Machine-learning estimates, not calculations

Compound & Space group & System & Functional & Remark & Result \\
\hline
monoclinic ZrO2 & - & vacancy on the O sublattice and Be at a site normally held by Zr side by side & ML-HSE06 & - & complex binding energy, Be_Zr(-2) + v_O(+1) → Be_Zr–v_O(-1) 1.12 eV \\
4H-SiC & - & nearest-neighbor pair of a N_i interstitial and aluminum replacing a silicon atom & ML-HSE06 & - & binding energy (Fermi level at the conduction band's bottom) -0.31 eV \\
AlAs & F-43m & vanadium migration by the interstitial mechanism, zinc-blende, charge +1 & ML-predicted r2SCAN & - & migration barrier 1.09 eV \\
SiGe, ordered as zinc blende (the real alloy is random) & - & complex of a B_Si substitution and platinum at a germanium site & ML-predicted HSE06 & shallow levels aren't counted & -1/-2 thermodynamic level (from VBM) 1.07 eV \\
α-Al2O3 & - & nearest-neighbor pair of an extra, interstitial N atom and Na at an Al site & ML-estimated HSE06 & - & binding energy (positive if they attract) (Na_Al(-2) + N_i(0) → Na_Al–N_i(-2)) 0.37 eV \\
ZnO & - & interstitial Ti, q = +2, wurtzite & surrogate r2SCAN & - & diffusion barrier 1.06 eV \\
zinc-blende GaAs & - & Sr substituting for Ga directly beside a single Cu atom replacing Ga & ML-estimated HSE06 & shallow levels aren't counted & +1/0 thermodynamic level below the CBM 1.31 eV \\
h-BN & - & substitutional Cl on the N sublattice paired with a Ta atom occupying a B site & ML-estimated HSE06 & shallow levels aren't counted & ε(+4/+3) above the valence band maximum 0.95 eV \\
zinc-blende ZnSe & - & Cl_Se-La_Zn pair & ML-predicted HSE06 & shallow levels aren't counted & +2/0 level, VBM-referenced 2.21 eV \\
bulk 2H-MoS2 & - & O atom at an interstitial site with charge -2 & ML-predicted r2SCAN & - & migration barrier 1.59 eV \\
diamond cubic Si & Fd-3m & 1NN complex of interstitial K with an interstitial Li atom & surrogate HSE06 & - & binding energy when E_F lies at the valence band's top -0.27 eV \\
TiSi2 & Fddd & Zr_Si + V_Si complex, C54 & surrogate r2SCAN & - & migration barrier 1.51 eV \\
α-quartz SiO2 & - & interstitial Cu next to interstitial O & ML-HSE06 & - & binding energy for Cu_i(-1) + O_i(-2) → Cu_i–O_i(-3) -0.59 eV \\
bixbyite Y2O3 & - & diffusing Cl interstitials with charge +1 & estimated r2SCAN & - & kinetic barrier to long-range diffusion 1.62 eV \\
BeO & P63mc & Zr in interstitial configuration with charge +4, wurtzite & ML-predicted r2SCAN & - & activation energy for migration 2.8 eV \\
argutite (GeO2) & - & S atom occupying an O site beside Mn at a Ge site & ML-predicted HSE06 & - & binding energy (positive if they attract) (Fermi level at the conduction band's bottom) 0.27 eV \\
InGaZnO4 & P2/m & one Co atom in an interstitial position paired with a single H interstitial at nearest-neighbour distance, an ordered alloy & estimated HSE06 & - & binding energy (Fermi level at mid-gap) -0.54 eV \\
monoclinic HfO2 & - & sodium at a hafnium site beside magnesium replacing a hafnium atom & estimated HSE06 & shallow levels aren't counted & thermodynamic charge transition level (0/-1) from the valence band 0.86 eV \\
bixbyite In2O3 & Ia-3 & nearest-neighbor pair of Be at an In site and Al at an In site & ML-HSE06 & - & binding energy (positive if they attract) (Al_In(0) + Be_In(0) → Al_In–Be_In(0)) 0.15 eV \\
hexagonal La2O3 & - & substitutional Mo on the La site in the first coordination shell of Sn occupying one La site & surrogate HSE06 & - & binding energy with pair and constituents neutral 1.36 eV \\
wurtzite AlN & - & 1NN complex of a single Na atom replacing Al with substitutional Fe on the Al site & estimated HSE06 & - & Fermi-level-dependent binding energy at the conduction band's bottom -0.95 eV \\
LaAlO3 & R-3c & N(i) with charge +3, rhombohedral & ML-predicted r2SCAN & - & migration barrier 0.91 eV \\
zinc-blende GaSb & - & substitutional Hf on the Ga sublattice diffusing with a Ga vacancy [0] & ML-estimated r2SCAN & - & hopping barrier for long-range diffusion 1.91 eV \\
beta-Ga2O3 & - & C_O-N_O pair & surrogate HSE06 & - & binding energy (positive if they attract) (between neutral defects) 1.56 eV \\